ML estimates for known or invented materials.

At the ML-r2SCAN level, the (101) surface plane of Y8Sc16Ni3Au6 in C2/m shows a surface formation energy of 1.27 J/m2. According to ML-r2SCAN, the (0001) surface plane of SmAl2C2 in P-3m1 has a surface formation energy of 1.48 J/m2. According to ML-r2SCAN, the (01-15) surface plane of BiGaSe2 in R-3m has a surface formation energy of 0.16 J/m2. At the ML-r2SCAN level, the (110) surface plane of RbNaO in P4/nmm shows a surface formation energy of 0.38 J/m2. At the ML-r2SCAN level, the (100) surface plane of LiB5O8 in F-43m shows a surface formation energy of 0.60 J/m2. At the ML-r2SCAN level, the (001) surface of Mn2PtGe in P4/mmm shows a surface formation energy of 1.37 J/m2. According to ML-r2SCAN, the (115) surface plane of Ba2AgGe2Si in Fmmm has a surface formation energy of 0.70 J/m2. According to ML-r²SCAN+D4, the (100) surface plane of Na2CdSn in Fm-3m has a surface formation energy of 0.46 J/m2. According to ML-r2SCAN, the (001) surface plane of perovskite GdScO3 has a surface formation energy of 1.48 J/m2. According to ML-r2SCAN, the (21-30) surface of Ti4SiTc2Ge5 in P63/mcm has a surface formation energy of 1.73 J/m2. According to ML-r2SCAN, the (101) surface plane of Fe4RhGa8 in P4/mmm has a surface formation energy of 1.31 J/m2. According to ML-r2SCAN, the (310) surface plane of La3Pt4Al7 in C2/m has a surface formation energy of 1.21 J/m2.